Machine-learning estimates, not calculations

formula, symmetry, system, theory, remark, result
monoclinic ZrO2, P21/c, Ge on Zr's site next to In on Zr's site, estimated hybrid DFT (HSE06), shallow levels aren't counted, transition level above valence band (-1/-3) 3.89 eV
cubic Sc2O3, -, Sb_Sc-P_Sc associate, estimated hybrid DFT (HSE06), shallow levels aren't counted, transition level above valence band (+2/0) 3.81 eV
monoclinic Ga2O3, -, Nb_Ga-Na_Ga associate, ML-estimated hybrid DFT (HSE06), shallow levels aren't counted, transition level above valence band (+1/0) 0.75 eV
hafnium zirconium oxide (HfZrO4), Pc, "Ti_Hf-Mn_Zr associate, an ordered alloy", surrogate hybrid DFT (HSE06), shallow levels aren't counted, transition level above valence band (-2/-3) 4.03 eV
bixbyite In2O3, Ia-3, Be on In's site next to Sc on In's site, ML-estimated hybrid DFT (HSE06), shallow levels aren't counted, transition level above valence band (0/-1) 1.24 eV
monoclinic HfO2, P21/c, B on Hf's site next to F on O's site, ML-predicted hybrid DFT (HSE06), shallow levels aren't counted, transition level above valence band (+1/0) 0.71 eV
α-Al2O3, -, Mn_Al-Ba_Al associate, ML-estimated hybrid DFT (HSE06), shallow levels aren't counted, transition level above valence band (0/-1) 2.73 eV
4H-SiC, P63mc, Sc on Si's site next to Ti on C's site, ML-estimated hybrid DFT (HSE06), shallow levels aren't counted, transition level above valence band (0/-1) 1.81 eV
wurtzite GaN, -, Fe_i-Y_Ga associate, estimated hybrid DFT (HSE06), shallow levels aren't counted, transition level above valence band (+1/0) 2.6 eV
periclase (MgO), -, Zr_Mg-Sc_Mg associate, ML-estimated hybrid DFT (HSE06), shallow levels aren't counted, transition level above valence band (+2/+1) 4.94 eV
HfSiO4, I41/amd, C on Si's site next to F on O's site, ML-predicted hybrid DFT (HSE06), shallow levels aren't counted, transition level above valence band (-1/-3) 6.46 eV
rutile SnO2, -, interstitial vanadium adjacent to interstitial potassium, ML-predicted hybrid DFT (HSE06), shallow levels aren't counted, transition level above valence band (+3/+2) 2.02 eV
α-quartz SiO2, -, Cu_i-Ge_Si associate, ML-estimated hybrid DFT (HSE06), shallow levels aren't counted, transition level above valence band (+1/-1) 5.02 eV
copper oxide (Cu2O), Pn-3m, interstitial vanadium adjacent to interstitial hydrogen, ML-hybrid DFT (HSE06), shallow levels aren't counted, transition level above valence band (+1/0) 1.51 eV
zinc-blende ZnTe, -, H_i-Cl_Te associate, ML-hybrid DFT (HSE06), shallow levels aren't counted, transition level above valence band (0/-2) 2.18 eV
wurtzite AlN, -, H_i-P_N associate, estimated hybrid DFT (HSE06), shallow levels aren't counted, transition level above valence band (+3/+1) 0.1 eV
zinc-blende GaP, F-43m, Al on Ga's site next to K on Ga's site, surrogate hybrid DFT (HSE06), shallow levels aren't counted, transition level above valence band (-1/-2) 0.88 eV
hexagonal BN, -, Re_B-Mg_B associate, ML-hybrid DFT (HSE06), shallow levels aren't counted, transition level above valence band (+1/0) 2.91 eV
indium gallium zinc oxide (InGaZnO4), P2/m, "Sn_Zn-Si_In associate, an ordered alloy", estimated hybrid DFT (HSE06), shallow levels aren't counted, transition level above valence band (+2/+1) 2.85 eV
cubic diamond (C), -, H_C-Al_C associate, ML-estimated hybrid DFT (HSE06), shallow levels aren't counted, transition level above valence band (-1/-2) 2.57 eV
sphalerite (ZnS), -, Fe_i-Vac_Zn associate, ML-hybrid DFT (HSE06), shallow levels aren't counted, transition level above valence band (+1/0) 0.35 eV
diamond cubic Si, Fd-3m, Cr on Si's site next to interstitial Fe, surrogate hybrid DFT (HSE06), shallow levels aren't counted, transition level above valence band (+1/0) 0.88 eV
cubic BAs, F-43m, Li_i-Se_As associate, surrogate hybrid DFT (HSE06), shallow levels aren't counted, transition level above valence band (+2/0) 1.08 eV
beta-Si3N4, -, Li_i-Ti_Si associate, ML-estimated hybrid DFT (HSE06), shallow levels aren't counted, transition level above valence band (-1/-2) 5.44 eV